Throughout this document, values are a machine-learned model's estimates of what the named functional would produce, not calculations or measurements. Some random noise has been added.

For a system consisting of a layer of Au(001) on a substrate of AlF3(01-12) with 5.0e14 atoms/cm² of fluorine sandwiched between them (remark: this method failed a lab check: a work of adhesion's change between two substrates), the surrogate r2SCAN+rVV10 relaxed interfacial work of separation is 1.2 J/m2.
Q: What is the surrogate r2SCAN+rVV10 work of separation (relaxed separated slabs minus the joined interface, per unit area, with the impurity on its preferred side) for Au(111) bonded to BaWO4(001) with 1.2e15 sulfur atoms per square centimetre in between (remark: this method failed a lab check: a work of adhesion's change between two substrates)? A: 0.5 J/m2.
The table lists the surrogate r2SCAN+rVV10 work of separation for Ta(110) deposited over nitrogen at an areal density of 10.5 nm^-2 on ZrN(001) (remark: this method has passed no lab check, and failed one on pairs that react) as 2.7 J/m2.
The surrogate r2SCAN+rVV10 value of the impurity-modified work of separation for Cu(111) on Zr-terminated ZrB2(0001) with fluorine impurities at 9.9e14 cm⁻² trapped beneath the film (remark: this method has passed no lab check, and failed one on pairs that react) is about 0.5 J/m2.
Surrogate r2SCAN+rVV10 work of adhesion (energy per area to part the interface into relaxed surfaces, leaving the impurity where the energy is lower) for Os(0001) bonded to ZrO2-terminated BaZrO3(001) with 1.2e15 atoms/cm² of nitrogen in between (remark: this method failed a lab check: a work of adhesion's change between two substrates): about 0.1 J/m2.
With the surrogate r2SCAN functional, the relaxed work of separation (impurity left on the energetically preferred surface) for TiN(001) in contact with VB(111) across an interface containing a sheet density of 6.7e14 chromium atoms per cm² (remark: not checked against measurements) works out to 1.9 J/m2.
The surrogate r2SCAN+rVV10 data give the relaxed work of adhesion for the Cd(0001)-on-B-terminated Ta2B(001) interface carrying 7.0 atoms of oxygen per square nanometre (remark: this method has passed no lab check, and failed one on pairs that react) as 0.75 J/m2.
In the surrogate r2SCAN+rVV10 description of a layer of Ag(001) on a substrate of TeO2(101) with 2.3e14 atoms/cm² of carbon sandwiched between them (remark: this method failed a lab check: a work of adhesion's change between two substrates), the relaxed separation work is about 0.3 J/m2.
Within the surrogate r2SCAN+rVV10 approximation, the interfacial work of separation (both surfaces relaxed, impurity retained by the one that binds it more strongly) for the interface between Rh(001) and O-terminated PdCoO2(0001) containing an amount of boron equivalent to 0.45 ML (remark: this method has passed no lab check, and failed one on pairs that react) takes the value about 3.15 J/m2.
The surrogate r2SCAN relaxed separation work (lower of the values for leaving the impurity on the film or on the substrate) for the Sn(100)/Mo2N(101) interface after the addition of 7.9 atoms of fluorine per square nanometre (remark: not checked against measurements) is 0.1 J/m2.
For the Al(111)/B-terminated TaB2(0001) interface after the addition of magnesium at 8.7 atoms per nm² (remark: this method has passed no lab check, and failed one on pairs that react), the interfacial work of separation (both surfaces relaxed, impurity retained by the one that binds it more strongly) expected from surrogate r2SCAN+rVV10 is about 1.9 J/m2.
The film-substrate work of separation (including relaxation, with the impurity remaining on the surface where it is more stable) obtained with surrogate r2SCAN for Rh(001) on rutile-structured TiO2(110) with carbon at 2/3 monolayer coverage between them (remark: not checked against measurements) is about 0.79 J/m2.
Note that the surrogate r2SCAN relaxed work of separation (impurity left on the energetically preferred surface) for the Ru(0001)/Zr-terminated CaZrO3(010) junction incorporating an amount of oxygen equivalent to 0.87 ML (remark: not checked against measurements) is about 0.4 J/m2.
In this work, the film-substrate work of separation (including relaxation, with the impurity remaining on the surface where it is more stable) for a layer of Rh(111) on a substrate of LiGaO2(010) with chlorine at 0.46 monolayer coverage sandwiched between them (remark: this method failed a lab check: a work of adhesion's change between two substrates) at the surrogate r2SCAN+rVV10 level is 0.42 J/m2.
Here the impurity-modified work of separation for α-cristobalite-structured SiO2(101) covered first with chlorine at 1/2 monolayer coverage and then with Cu(111) (remark: not checked against measurements) is given by surrogate r2SCAN as 0.00 J/m2.
According to surrogate r2SCAN+rVV10, the relaxed separation work (lower of the values for leaving the impurity on the film or on the substrate) for a film of Nb(110) on Ti2N(111) with 11.7 atoms of fluorine per square nanometre at the interface (remark: this method has passed no lab check, and failed one on pairs that react) equals 1.25 J/m2.
Question: For Ag(001) on TiC(001) with 2.7e14 atoms/cm² of chromium where the two meet (remark: not checked against measurements), what is the work of separation after relaxation in surrogate r2SCAN? Answer: about 1.3 J/m2.
The surrogate r2SCAN data give the work of separation (relaxed separated slabs minus the joined interface, per unit area, with the impurity on its preferred side) for the Pt(001)-on-IrO2(110) interface carrying 3.0 atoms/nm² of chlorine (remark: not checked against measurements) as 0.82 J/m2.
